Compound	Symmetry	Case	Method	Remark	Result
HfMo on an a-HfSiO4 substrate	-	-	ML-DFT-r2SCAN	a learned potential made the glass	rigid work of separation 2.69 J/m2
amorphous Te0.44Se0.31Ge0.25	-	-	an ML model of a learned potential	-	ρ_mass 4.78 g/cm³
amorphous Fe0.63B0.27Co0.1	-	-	ML-DFT-r2SCAN	a learned potential made the glass	formation energy -0.01 eV/atom
amorphous Sn37Zn30S22Al11 oxide	-	-	ML-DFT-r2SCAN	a learned potential made the glass	static dielectric constant ε0 11.0
Ti2PdN	R-3m	-	ML-DFT-r2SCAN	-	Drude plasma frequency 3.97 eV
Ni5GeB	P4/mmm	(111)-oriented surface	ML-DFT-r2SCAN	-	work function 4.84 eV
bilayer of ZnTl2S4	-	-	ML-r2SCAN+rVV10	this method failed a lab check	work of adhesion (Wad) 0.380 J/m2
amorphous Sr48Al37B15 oxynitride with 39% N	-	-	ML-DFT-r2SCAN	a learned potential made the glass	static dielectric constant ε0 11.8